Values estimated by a neural network for real and hypothetical materials:

Compound & Symmetry & System & Theory & Remark & E$_{form}$ at the VBM (q = +1) [eV] \\
\hline
CdGe$_2$P$_4$Zn & #82 & substitutional Li impurity at the Cd site, in the growth that favours it most & ML-r2SCAN with HSE06 band edges & further charges may be stable & 1.61 \\
Ga$_2$Ir$_8$O$_{46}$Si$_2$Sr$_{15}$ & #5 & native O interstitial, in the growth that favours it most & ML-r2SCAN with HSE06 band edges & further charges may be stable & 1.21 \\
CaO$_3$Sr$_2$ & #164 & substitutional N impurity at the O site, in the growth that favours it most & ML-r2SCAN with HSE06 band edges & further charges may be stable & -0.10 \\
AgInSe$_2$ (silver indium selenide) & #33 & native Se interstitial, in the growth that favours it most & ML-r2SCAN+rVV10 with HSE06 band edges & further charges may be stable & 1.13 \\
BaHgSe$_2$ & #26 & H at an interstitial site, in the growth that favours it most & ML-r2SCAN+rVV10 with HSE06 band edges & further charges may be stable & 0.21 \\
Ca$_2$H$_2$O$_6$S & #15 & native O interstitial, in the growth that favours it most & ML-r2SCAN with HSE06 band edges & further charges may be stable & 1.34 \\
Ba$_3$N$_2$Sb$_2$Sr$_3$ & #194 & substitutional Th impurity at the Sr site, in the growth that favours it most & ML-r2SCAN+rVV10 with HSE06 band edges & further charges may be stable & 0.29 \\
Ca$_2$GeMg$_2$Si & #99 & substitutional As impurity at the Ge site, in the growth that favours it most & ML-r2SCAN with HSE06 band edges & further charges may be stable & -0.10 \\
Li2PdO2 & Immm & N on O's site, in the growth that favours it most & ML-r2SCAN with HSE06 band edges & further charges may be stable & 2.56 \\
CaLiO & #139 & Ca antisite on the Li site, in the growth that favours it most & ML-r2SCAN with HSE06 band edges & further charges may be stable & 0.24 \\
ThCl4 & I41/amd & Nb on Th's site, in the growth that favours it most & ML-r2SCAN+rVV10 with HSE06 band edges & further charges may be stable & -0.59 \\
Ba$_4$In$_2$S$_5$Te$_2$ & #127 & missing In atom, in the growth that favours it most & ML-r2SCAN+rVV10 with HSE06 band edges & further charges may be stable & 1.10 \\
Ba$_2$OTe & #129 & H at an interstitial site, in the growth that favours it most & ML-r2SCAN+rVV10 with HSE06 band edges & further charges may be stable & -0.80 \\
NaCuZrS3 & Cmcm & Y on Zr's site, in the growth that favours it most & ML-r2SCAN with HSE06 band edges & further charges may be stable & 1.56 \\
GaVO4 & I41/a & Cl on O's site, in the growth that favours it most & ML-r2SCAN with HSE06 band edges & further charges may be stable & -0.64 \\
Mg$_4$N$_{12}$P$_6$S & #217 & substitutional F impurity at the S site, in the growth that favours it most & ML-r2SCAN with HSE06 band edges & further charges may be stable & -2.49 \\
CaHg$_2$O$_4$Sr & #166 & Sr antisite on the Hg site, in the growth that favours it most & ML-r2SCAN with HSE06 band edges & further charges may be stable & 0.85 \\
CaHfLi$_2$Mg$_2$N$_4$ & #164 & substitutional Zr impurity at the Li site, in the growth that favours it most & ML-r2SCAN with HSE06 band edges & further charges may be stable & 1.07 \\
Hf$_2$N$_2$S & #164 & substitutional O impurity at the N site, in the growth that favours it most & ML-r2SCAN with HSE06 band edges & further charges may be stable & -1.73 \\
CaMg$_2$MnS$_4$ & #139 & S antisite on the Mg site, in the growth that favours it most & ML-r2SCAN with HSE06 band edges & further charges may be stable & 1.32 \\
Ta$_2$O$_5$ (tantalum pentoxide) & #8 & substitutional Cl impurity at the O site, in the growth that favours it most & ML-r2SCAN with HSE06 band edges & further charges may be stable & -1.69 \\
As2S3 & P-1 & Br on S's site, in the growth that favours it most & ML-r2SCAN+rVV10 with HSE06 band edges & further charges may be stable & 0.15 \\
Li5AlO4 & Pbca & F on O's site, in the growth that favours it most & ML-r2SCAN with HSE06 band edges & further charges may be stable & -3.28 \\